Surrogate-model predictions

monoclinic HfO2, nearest-neighbor pair of Mn substituting for Hf and a La atom occupying a Hf site by ML-predicted HSE06 → binding energy (positive if they attract) (between neutral defects) 1.01 eV